Surrogate-model predictions

| crystal | method | remark | result |
|---|---|---|---|
| P63/mmc Lu(10-10) on Fm-3m Yb(100) | estimated r2SCAN+rVV10 | - | work of interfacial separation 1.82 J/m² |
| orthorhombic LaRh(010) deposited on fcc Ni(100) | estimated r2SCAN+rVV10 | - | work of interfacial separation 2.85 J/m² |
| Pbca HfO2(001) on P212121 ZnO2H2(101) | estimated r2SCAN+rVV10 | - | work of interfacial separation 1.25 J/m² |
| orthorhombic CrB(021) deposited on rhombohedral BaGeF₆(01-12) | estimated r2SCAN+rVV10 | this method failed a lab check: work of separation | work of interfacial separation 1.34 J/m² |
| TaN(10-10) (P-6m2) deposited on hexagonal ZrB₂(11-20) | estimated r2SCAN+rVV10 | - | work of interfacial separation 2.57 J/m² |
| hexagonal LiPd(0001) deposited on cubic LaB₆(111) | estimated r2SCAN+rVV10 | - | work of interfacial separation 2.16 J/m² |
| fcc Pd(100) deposited on orthorhombic Ti₆Ge₅(010) | estimated r2SCAN+rVV10 | - | work of interfacial separation 4.16 J/m² |
| fcc Cu(111) deposited on cubic Xe(110) | estimated r2SCAN+rVV10 | this method failed a lab check: work of separation | work of interfacial separation 0.24 J/m² |
| fcc Pd(100) deposited on cubic Si(110) | estimated r2SCAN+rVV10 | this method failed a lab check: work of separation | work of interfacial separation 4.7 J/m² |
| cubic YSb(100) deposited on cubic V₃Sn(100) | estimated r2SCAN+rVV10 | - | work of interfacial separation 1.65 J/m² |
| Fm-3m Co2MnSi(110) on Cmcm YSi(001) | estimated r2SCAN+rVV10 | - | work of interfacial separation 2.7 J/m² |
| B₂₇-TiB(101) deposited on α-Ga(001) | estimated r2SCAN+rVV10 | - | work of interfacial separation 3.59 J/m² |
| OsO₂(101)–Li(110) interface | estimated r2SCAN+rVV10 | this method has passed no lab check, and failed one on pairs that react | work of separation (WoS) 2.86 J/m² |
| hexagonal NiSb(10-11) deposited on antifluorite Rh₂P(100) | estimated r2SCAN+rVV10 | - | work of interfacial separation 3.73 J/m² |
| P6/mmm LaGa2(10-12) on P21/m MoTe2(001) | estimated r2SCAN+rVV10 | - | work of interfacial separation 1.08 J/m² |
| hexagonal CuAlO₂(10-10) deposited on cubic Si(100) | estimated r2SCAN+rVV10 | - | work of interfacial separation 0.95 J/m² |
| hexagonal LaGa₂(10-12) deposited on L21 Co₂FeAl(110) | estimated r2SCAN+rVV10 | - | work of interfacial separation 2.49 J/m² |
| P21/m NbSe3(001) on Fm-3m PbF2(111) | estimated r2SCAN+rVV10 | this method failed a lab check: work of separation | work of interfacial separation 0.31 J/m² |
| MgF₂(101)–Fe(110) interface | estimated r2SCAN+rVV10 | this method failed a lab check: a work of adhesion's change between two substrates | work of separation (WoS) 0.99 J/m² |
| orthorhombic GeSe(001) deposited on orthorhombic Cs₂S₃(010) | estimated r2SCAN+rVV10 | - | work of interfacial separation 0.31 J/m² |
| orthorhombic SrV₂O₆(100) deposited on monoclinic V₂O₅(001) | estimated r2SCAN+rVV10 | - | work of interfacial separation 0.3 J/m² |
| LaInO₃(001)–Cu(111) interface | estimated r2SCAN+rVV10 | this method failed a lab check: a work of adhesion's change between two substrates | work of separation (WoS) 1.34 J/m² |
| oP₁₀-CrB₄(001) deposited on hexagonal LiO(0001) | estimated r2SCAN+rVV10 | this method failed a lab check: work of separation | work of interfacial separation 1.02 J/m² |
| tetragonal AgGaSe₂(103) deposited on zinc-blende ZnTe(110) | estimated r2SCAN+rVV10 | - | work of interfacial separation 0.38 J/m² |
| cubic YbHg(100) deposited on orthorhombic HfSi(110) | estimated r2SCAN+rVV10 | - | work of interfacial separation 1.93 J/m² |
| AgMg(110) on CaO(110) (rock salt structure) | estimated r2SCAN+rVV10 | this method failed a lab check: a work of adhesion's change between two substrates | work of separation (WoS) 1.46 J/m² |
| tetragonal Ta₂Ni(110) deposited on zinc-blende ZnTe(100) | estimated r2SCAN+rVV10 | this method failed a lab check: work of separation | work of interfacial separation 2.55 J/m² |
| hexagonal LaGa₂(0001) deposited on hexagonal Tm(0001) | estimated r2SCAN+rVV10 | - | work of interfacial separation 2.95 J/m² |
| PtSi(011)–Zn(0001) interface | estimated r2SCAN+rVV10 | this method has passed no lab check, and failed one on pairs that react | work of separation (WoS) 1.68 J/m² |
| P42/nmc Nb4O5(100) on Cmcm YGe3(010) | estimated r2SCAN+rVV10 | - | work of interfacial separation 2.54 J/m² |
| cubic MgPd(100) deposited on tetragonal BiOF(001) | estimated r2SCAN+rVV10 | this method failed a lab check: work of separation | work of interfacial separation 0.99 J/m² |
| hexagonal Nb₂GaC(10-10) deposited on orthorhombic Si₂N₂O(100) | estimated r2SCAN+rVV10 | this method failed a lab check: work of separation | work of interfacial separation 2.01 J/m² |